According to ML-r²SCAN+rVV10, Ba3 S3 Sn1 Te4 (R-3m) (remark: without LO-TO splitting) has a highest-frequency Γ mode without LO–TO splitting of 283 1/cm.

According to ML-DFT-r2SCAN, the (100) surface of Ta4Co2C (Fd-3m) has an E_vac − E_F of 4.11 eV.

At the ML-DFT-r2SCAN level, RhBi on top of α-Ga2O3(0001) shows an interfacial energy σ of 1.33 J/m².

According to ML-DFT-r2SCAN, paired Ir-on-Ge and Ge-on-Ir antisites in Ge1 Ir1 Sc1 (Pnma) (charge: 0) has an energy cost of swapping two nearby atoms of 2.47 eV.